Estimated by a model fitted to DFT

formula; space group; system; method; result
2H-MoS2; P63/mmc; one Ti atom in place of a host Mo atom and the Be-on-Mo substitution on neighbouring sites; ML-predicted HSE06; energy gain upon Be_Mo(0) + Ti_Mo(0) → Be_Mo–Ti_Mo(0) 0.63 eV
diamond cubic Si; -; interstitial silicon beside phosphorus at a silicon site; ML-estimated HSE06; complex binding energy, P_Si(+1) + Si_i(-1) → P_Si–Si_i(0) 1.2 eV
bixbyite Y2O3; -; one Cl atom in place of a host O atom directly beside one Fe atom in an interstitial position; surrogate HSE06; complex binding energy for total charge 0 0.38 eV
monoclinic ZrO2; P21/c; C_O-Cr_i complex; ML-predicted HSE06; binding energy (positive if they attract) (C_O(-2) + Cr_i(+1) → C_O–Cr_i(-1)) 1.37 eV